According to ML-r2SCAN+rVV10, La2O3-SrO-Al2O3 glass (molar ratio 31.7:56.1:12.2) (remark: a learned potential made the glass) has a ΔEf of -3.37 eV per atom.

At the ML-r2SCAN+rVV10 level, Al0.42Si0.4Zn0.18O0.64N0.64 glass (remark: a learned potential made the glass) shows a ΔEf of -1.93 eV per atom.

According to ML-r2SCAN+rVV10, HfO2-SiO2-ZrO2-Al2O3 glass (molar ratio 57.3:20.8:17.7:4.2) (remark: a learned potential made the glass) has a ΔEf of -3.52 eV per atom.

At the ML-r2SCAN+rVV10 level, Nb2O5-Ta2O5-ZrO2 glass (molar ratio 34.4:25.6:40) (remark: a learned potential made the glass) shows a ΔEf of -3.08 eV per atom.